Surrogate-model predictions

* HoRh(111)/Pt₃Ge(101) interface: ML-r2SCAN+rVV10 W_sep 3.55 J m-2
* GdAlO₃(001)/RbI(110) interface: ML-r2SCAN+rVV10 W_sep 0.37 J m-2
* Pd(100)/CrB(021) interface: ML-r2SCAN+rVV10 W_sep 5.85 J m-2
* NdPt₂(111)/NbIr₃(100) interface: ML-r2SCAN+rVV10 W_sep 4.49 J m-2
* Nb₅Ge₃(110)/V₃Ge(100) interface: ML-r2SCAN+rVV10 W_sep 4.05 J m-2
* P21/m HfTe3(001) on Pbam Y4C5(010): ML-r2SCAN+rVV10 W_sep 1.58 J m-2
* Rh(111) bonded to MoO₂(010): ML-r2SCAN+rVV10 (remark: this method has passed no lab check, and failed one on pairs that react) W_sep 1.96 J m-2
* Fd-3m C(110) on P-62m CaAgAs(0001): ML-r2SCAN+rVV10 W_sep 1.56 J m-2